ML estimates for known or invented materials.

crystal, space group, case, method, result
Si2ON2, Aea2, -, ML-r²SCAN, bulk elastic modulus 156 GPa
Cu2HfSi, Pnma, (101) surface, ML-RPBE, ΔE_H (RPBE) -0.62 eV